Compound; Symmetry; Theory; Result
LaAgCu2F8; No. 82; ML-DFT-HSE06; estimated band gap 3.41 eV
CuTi2S4; No. 6; ML-DFT-r2SCAN; shear modulus 40.5 GPa